Surrogate-model predictions

Compound & Space group & Case & Theory & Result \\
\hline
monoclinic HfO2 & P21/c & Sn on Hf's site next to interstitial vanadium (V, which isn't a vacancy) & estimated HSE06 hybrid DFT & binding energy (positive if they attract) (Sn_Hf(0) + vanadium_i(+3) → Sn_Hf–vanadium_i(+3)) 0.29 eV \\
3C-SiC & - & defect pair of silicon-site vanadium and an interstitial hydrogen atom & ML-predicted HSE06 hybrid DFT & binding energy (positive if they attract) (between neutral defects) 1.89 eV \\